Estimates, from a fitted model

Columns: ML-estimated linear thermal expansion coefficient [ppm/K]; ML-estimated Debye temperature [K]; ML-estimated volume modulus [GPa]
Al$_{5}$Cu$_{6}$: 16.4 422 119
Al$_{2.01}$SiO$_{4.24}$F$_{1.76}$H$_{0.43}$ [Pnma, #62]: 7.3 811 152
Sr$_{0.95}$Ba$_{0.05}$Al$_{2}$Si$_{2}$O$_{8}$: 6.1 521 86
B4Si3O12: 12.5 629 65
Ba$_{0.9}$Ca$_{0.1}$CO$_{3}$: 22.4 331 52
Sr$_{2}$LuSbO$_{6}$: 8.2 451 151
Al$_{1.036}$Ni$_{0.916}$Pt$_{0.023}$Pd$_{0.023}$: 13.5 476 159
Zn$_{0.22}$Be$_{0.78}$Ag$_{0.95}$P: 13.9 334 89
V$_{0.8}$Ru$_{0.2}$C$_{0.88}$: 8.0 704 277
Ta5GaSb2: 8.3 288 181
K$_{4}$ZnW$_{4}$O$_{15}$: 18.0 272 45.9
Tm3OsO7: 7.6 408 157
DyNbCu$_{2}$O$_{6}$ [Fm$\bar{3}$m, #225]: 6.9 392 113
TbH$_{3}$ (terbium trihydride): 13.2 430 85
Ti$_{2}$OS: 10.9 510 160
SeF$_{6}$ (selenium hexafluoride): 35.3 152 6.9
CrGe$_{2}$: 17.8 467 118
Ca2CdMoO6: 11.8 442 131
FeSn$_{4}$: 17.6 252 74
Ca$_{2}$CuN$_{2}$: 15.4 417 80
PtN (platinum mononitride): 4.3 302 228
Bi4Sc2S9: 13.3 226 48.3
CePt3: 10.6 225 171
Hf$_{3}$SiC$_{2}$: 7.7 461 197
MgZnSi: 13.3 478 66
Ag$_{0.8}$Na$_{0.2}$Cl [Fm$\bar{3}$m, #225]: 33.9 165 36.7
Pr6Hf6Cr4Hg2O29: 7.9 406 164
LiGa$_{0.6}$Al$_{0.4}$O$_{2}$: 11.6 601 92
Nd$_{4}$Sn$_{3}$S$_{12}$: 13.2 291 75
Si$_{3}$Ni: 9.1 542 129
SrNd2Si2O8: 9.9 462 118
SeI2Cl6: 36.6 130 9.5